# Predictions of a model fitted to DFT for real and hypothetical materials (not calculations)

1. I4/mcm Co2B(101) on Ia-3 La2O3(110): ML-r²SCAN+rVV10 with HSE06 band edges (remark: this method failed a lab check) Schottky barrier height for electrons 1.70 eV
2. MgO(100) covered by Pb(110): ML-r²SCAN+rVV10 with HSE06 band edges (remark: this method failed a lab check) Schottky barrier height for electrons 3.66 eV
3. hexagonal MoTe₂(0001) covered by Nb₅N₆(0001): ML-r²SCAN+rVV10 with HSE06 band edges (remark: this method failed a lab check) Schottky barrier height for electrons 0.15 eV
4. I4/mmm TiAl3(001) on I-42d ZnSnSb2(100): ML-r²SCAN+rVV10 with HSE06 band edges (remark: this method failed a lab check) Schottky barrier height for electrons 0.40 eV
5. Pmmn Ag3Sn(001) on F-43m CdTe(111)B, fit 2: ML-r²SCAN+rVV10 with HSE06 band edges (remark: this method failed a lab check) Schottky barrier height for electrons 0.49 eV
6. I4/m Ti5Se4(100) on Fm-3m Na2O(111): ML-r²SCAN+rVV10 with HSE06 band edges (remark: this method failed a lab check) Schottky barrier height for electrons 1.97 eV
7. Ag₂BaSnS₄(010) covered by Cu(100): ML-r²SCAN+rVV10 with HSE06 band edges (remark: this method failed a lab check) Schottky barrier height for electrons 0.90 eV
8. RbLuSe₂(10-14) covered by TaNi₃(010): ML-r²SCAN+rVV10 with HSE06 band edges (remark: this method failed a lab check) Schottky barrier height for electrons 0.85 eV
9. Cu₂CdSnTe₄(001) covered by Mo₂N(001): ML-r²SCAN+rVV10 with HSE06 band edges (remark: this method failed a lab check) Schottky barrier height for electrons 0.23 eV
10. Ba₂CaWO₆(110) covered by Ag(100): ML-r²SCAN+rVV10 with HSE06 band edges (remark: this method failed a lab check) Schottky barrier height for electrons 0.85 eV
11. cubic CdSe(110) covered by Co₂MnAl(111): ML-r²SCAN+rVV10 with HSE06 band edges (remark: this method failed a lab check) Schottky barrier height for electrons -0.26 eV
12. Pm-3m Ti3AlN(100) on Pn-3m SiC2N4(100): ML-r²SCAN+rVV10 with HSE06 band edges (remark: this method failed a lab check) Schottky barrier height for electrons 2.78 eV
13. Li₃NbO₄(100) covered by NbPd₃(112): ML-r²SCAN+rVV10 with HSE06 band edges (remark: this method failed a lab check) Schottky barrier height for electrons 1.27 eV
14. ZnSiO₃(100) covered by Ta(110): ML-r²SCAN+rVV10 with HSE06 band edges (remark: this method failed a lab check) Schottky barrier height for electrons 1.05 eV
15. InGaO₃(10-12) covered by Sb(0001): ML-r²SCAN+rVV10 with HSE06 band edges (remark: this method failed a lab check) Schottky barrier height for electrons -0.26 eV
16. LaCrO₃(100) covered by Ag(100): ML-r²SCAN+rVV10 with HSE06 band edges (remark: this method failed a lab check) Schottky barrier height for electrons 1.94 eV
17. ZnF₂(110) covered by Mn₂Au(001): ML-r²SCAN+rVV10 with HSE06 band edges (remark: this method failed a lab check) Schottky barrier height for electrons 1.18 eV
18. Cu₂ZnSnS₄(001) covered by PdTe(10-10): ML-r²SCAN+rVV10 with HSE06 band edges (remark: this method failed a lab check) Schottky barrier height for electrons 0.69 eV
19. AlWO₄(20-1) covered by Nb₃Si₂(100): ML-r²SCAN+rVV10 with HSE06 band edges (remark: this method failed a lab check) Schottky barrier height for electrons 0.31 eV
20. orthorhombic SrZrO₃(001) covered by ZrRh₃(111): ML-r²SCAN+rVV10 with HSE06 band edges (remark: this method failed a lab check) Schottky barrier height for electrons 1.39 eV
21. FeSi(100) covered by Co₂FeGa(110): ML-r²SCAN+rVV10 with HSE06 band edges (remark: this method failed a lab check) Schottky barrier height for electrons 0.82 eV
22. orthorhombic BaTiO₃(100) covered by Ni₂Si(001): ML-r²SCAN+rVV10 with HSE06 band edges (remark: this method failed a lab check) Schottky barrier height for electrons 0.30 eV
23. Li₂CN₂(213) covered by Pt(110): ML-r²SCAN+rVV10 with HSE06 band edges (remark: this method failed a lab check) Schottky barrier height for electrons 2.85 eV
24. Fm-3m Ir(100) on Pmc21 AlGaN2(100) [wurtzite (11-20)]: ML-r²SCAN+rVV10 with HSE06 band edges (remark: this method failed a lab check) Schottky barrier height for electrons 2.20 eV
25. La₂SiO₅(100) covered by TaB₂(0001): ML-r²SCAN+rVV10 with HSE06 band edges (remark: this method failed a lab check) Schottky barrier height for electrons 2.15 eV
26. trigonal La₂O₃(0001) covered by NdCd(110): ML-r²SCAN+rVV10 with HSE06 band edges (remark: this method failed a lab check; 4f levels left out) Schottky barrier height for electrons 1.15 eV
27. I41md NbAs(001) on P21/m TiS3(001): ML-r²SCAN+rVV10 with HSE06 band edges (remark: this method failed a lab check) Schottky barrier height for electrons 0.06 eV
28. HfSiO₄(110) covered by fcc Co(111): ML-r²SCAN+rVV10 with HSE06 band edges (remark: this method failed a lab check) Schottky barrier height for electrons 2.57 eV
29. tetragonal HfO₂(001) covered by Ta₆S(10-1): ML-r²SCAN+rVV10 with HSE06 band edges (remark: this method failed a lab check) Schottky barrier height for electrons 1.60 eV
30. I4/mmm In(001) on F-43m TiPtGe(110): ML-r²SCAN+rVV10 with HSE06 band edges (remark: this method failed a lab check) Schottky barrier height for electrons 0.90 eV
31. SrTiO₃(100) covered by V(100): ML-r²SCAN+rVV10 with HSE06 band edges (remark: this method failed a lab check) Schottky barrier height for electrons 0.37 eV
32. P63/mmc Ru(10-10) on Pnma SrSnO3(010): ML-r²SCAN+rVV10 with HSE06 band edges (remark: this method failed a lab check) Schottky barrier height for electrons 0.84 eV